We used a machine-learned model to estimate what the named method would give for every value below; these are not calculations or measurements. Some random noise has been added.

Evaluating the interface segregation energy for the O_i defect at the boundary between SiGe (100) and a film of AuGa$_{2}$ (remark: an idealized interface) with ML-estimated DFT-r2SCAN gives about -0.8 eV.
With ML-estimated DFT-r2SCAN, the interface segregation energy for hafnium at an interstitial site at the buried interface of Mo$_{3}$Si-covered SiGe (110) (remark: an idealized interface) is -2.4 eV.
Property: segregation energy (energy change on moving the dopant from inside the semiconductor to its most stable interface site); system: TiN on Si (111) with an extra chromium atom between lattice sites at the interface (remark: an idealized interface); ML-estimated DFT-r2SCAN value: -2.79 eV.
This section concerns one indium atom in place of a host Si atom at the buried interface of TiAl$_{2}$-covered Si (110) (remark: an idealized interface), whose dopant segregation energy (positive if the dopant prefers the semiconductor interior to every interface site) in ML-estimated DFT-r2SCAN is -1.7 eV.
For the segregation energy (final minus initial energy as the dopant leaves the semiconductor interior for the best interface site) for an interface between ZrSi (FeB type) and Ge (100) containing tin on the Ge sublattice (remark: an idealized interface), the ML-estimated DFT-r2SCAN value is about -0.3 eV.
The predicted interfacial dopant segregation energy for interstitial sodium sitting between the Sc$_{3}$Si$_{5}$ film and the SiGe (110) surface (remark: an idealized interface), using ML-estimated DFT-r2SCAN, is -1.3 eV.
The bulk-to-interface transfer energy (dopant energy at the best interface site minus that in the semiconductor) obtained with ML-estimated DFT-r2SCAN for a single palladium interstitial at the plane of contact between Ta$_{5}$Si$_{3}$ and Ge (100) (remark: an idealized interface) is -1.7 eV.
At the ML-estimated DFT-r2SCAN level, the interfacial segregation energy for the GdSi$_{2}$/Si (110) heterointerface hosting a substitutional arsenic atom (remark: an idealized interface) is -1.5 eV.
Within the ML-estimated DFT-r2SCAN approximation, the bulk-to-interface transfer energy (dopant energy at the best interface site minus that in the semiconductor) for the Zn_i defect at the SiGe (100) face beneath a layer of CoSi (FeSi type) (remark: an idealized interface) takes the value about -2.7 eV.
According to ML-estimated DFT-r2SCAN, the segregation energy (minimum dopant energy over interface sites minus its energy within the semiconductor) for one cobalt atom in an interstitial position at the Si (100) face beneath a layer of amorphous La$_{0.8}$Si$_{0.2}$O$_{1.6}$ (remark: an idealized interface; a learned potential made the glass) equals -0.1 eV.
